Predictions of a model fitted to DFT for known or invented materials

ML-r2SCAN+rVV10 gives the interface between Al(111) and OsB2(210) (remark: this method failed a lab check) a work of separation W_sep of 2.73 J m-2.